Predictions of a model fitted to DFT for known or invented materials (not simulated directly):

With ML-r2SCAN+rVV10, we obtain for Al2 As1 P1 (space group P-1) (temp. 300 K) a tunnelling percent of conductivity of 0. With ML-DFT (r2SCAN), we obtain for Ge2 O6 Pb1 (space group P4₂/mnm) (temp. 300 K) a tunnelling percent of conductivity of 4. Calculations on N3 Sc1 W1 (space group R3c) (temp. 300 K) with ML-DFT (r2SCAN) yield a tunnelling percent of conductivity of 4. Calculations on BaZnCl5 (space group P212121) (at 300 K) with ML-r2SCAN+U yield a tunnelling percent of conductivity of 31. Calculations on As4 Cd1 Ga4 Se1 (space group R3m) (temp. 300 K) with ML-DFT (r2SCAN) yield a tunnelling percent of conductivity of 1. Calculations on Fr3K6LiS5 (space group P-4m2) (at 300 K) with ML-r2SCAN+rVV10 yield a tunnelling percent of conductivity of 15. Calculations on As4 Cd1 Hg1 Si2 (space group I-4) (temp. 300 K) with ML-r2SCAN+rVV10 yield a tunnelling percent of conductivity of 4. With ML-DFT (r2SCAN), we obtain for C12H10O2S2 (space group P21/c) (at 300 K) a tunnelling percent of conductivity of 21. With ML-DFT (r2SCAN), we obtain for CaLa2ZrO6 (space group R3) (at 300 K) a tunnelling percent of conductivity of 9. With ML-r2SCAN+U, we obtain for Ca3 Fe2 O6 (space group I4/mmm) (temp. 300 K) a tunnelling percent of conductivity of 21. With ML-DFT (r2SCAN), we obtain for Ga2(CN2)3 (space group R-3c) (at 300 K) a tunnelling percent of conductivity of 9. With ML-r2SCAN+rVV10, we obtain for Sb1 Si1 Te3 (space group R-3) (temp. 300 K) a tunnelling percent of conductivity of 5. Calculations on Hf1 In3 Na3 S8 (space group Pbcn) (temp. 300 K) with ML-r2SCAN+rVV10 yield a tunnelling percent of conductivity of 27. Calculations on Co2 Li10 O10 Pd3 (space group P-3m1) (temp. 300 K) with ML-r2SCAN+U yield a tunnelling percent of conductivity of 9. Calculations on Cr2 Mn1 O8 (space group P-3) (temp. 300 K) with ML-r2SCAN+U+rVV10 yield a tunnelling percent of conductivity of 5. Calculations on ZnVSbS4 (space group R3) (at 300 K) with ML-DFT (r2SCAN) yield a tunnelling percent of conductivity of 8. Calculations on As4 Ga4 Hg1 S1 (space group Cm) (temp. 300 K) with ML-r2SCAN+rVV10 yield a tunnelling percent of conductivity of 2. Calculations on Be1 Cu2 S3 Sn1 Te1 (space group Cm) (temp. 300 K) with ML-r2SCAN+rVV10 yield a tunnelling percent of conductivity of 1. Calculations on Cu1 Ga1 Te4 Zn2 (space group I-42m) (temp. 300 K) with ML-r2SCAN+rVV10 yield a tunnelling percent of conductivity of 1. Calculations on Al2 Hf1 O12 Te1 Ti3 (space group C2) (temp. 300 K) with ML-r2SCAN+U yield a tunnelling percent of conductivity of 10. With ML-r2SCAN+rVV10, we obtain for Pt2PdSe2O4 (space group C2/m) (at 300 K) a tunnelling percent of conductivity of 0. With ML-r2SCAN+rVV10, we obtain for Ca1 Mg1 Se4 Sr2 (space group P2/m) (temp. 300 K) a tunnelling percent of conductivity of 8. With ML-DFT (r2SCAN), we obtain for Sr3CaPu4Ag8O16 (space group P1) (at 300 K) a tunnelling percent of conductivity of 25. Calculations on Mg2 O6 Pt1 Ti1 (space group P2) (temp. 300 K) with ML-DFT (r2SCAN) yield a tunnelling percent of conductivity of 3. Calculations on Hf1 S2 Se2 Sr2 (space group I4/mmm) (temp. 300 K) with ML-r2SCAN+rVV10 yield a tunnelling percent of conductivity of 12. With ML-DFT (r2SCAN), we obtain for MgZnS2 (space group P3m1) (at 300 K) a tunnelling percent of conductivity of 0. With ML-r2SCAN+rVV10, we obtain for In1 Mg15 Mn1 Rh1 S19 (space group R3m) (temp. 300 K) a tunnelling percent of conductivity of 6. Calculations on F6 Na1 Rb2 Y1 (space group Fm-3m) (temp. 300 K) with ML-DFT (r2SCAN) yield a tunnelling percent of conductivity of 27. With ML-r2SCAN+U, we obtain for Be3Fe2Co3O2F14 (space group Pm) (at 300 K) a tunnelling percent of conductivity of 13. Calculations on Cu1 O12 Pb1 Si4 Sn2 (space group P-42₁m) (temp. 300 K) with ML-DFT (r2SCAN) yield a tunnelling percent of conductivity of 38. With ML-DFT (r2SCAN), we obtain for Ca6Bi6OsO19 (space group Pnma) (at 300 K) a tunnelling percent of conductivity of 37. With ML-DFT (r2SCAN), we obtain for Al1 Ni2 Sb1 Zr2 (space group I-42d) (temp. 300 K) a tunnelling percent of conductivity of 2.